Estimated by a model fitted to DFT

rhombohedral LaAlO3 [R-3c], Be_La-Ta_Al pair by ML-predicted HSE06 (remark: shallow levels aren't counted) → ε(+2/+1) measured down from the conduction band edge 4.95 eV
wurtzite AlN, Ca_Al-Ta_Al complex by ML-HSE06 → binding energy with the Fermi level at the conduction band's bottom -0.02 eV
4H-SiC, Br_C-C_Si complex by surrogate HSE06 → binding energy, neutral complex from neutral partners 2.3 eV
zinc-blende ZnSe [F-43m], Ge at a site normally held by Zn next to the C-on-Zn substitution by estimated HSE06 → complex binding energy, C_Zn(0) + Ge_Zn(+2) → C_Zn–Ge_Zn(+2) 0.6 eV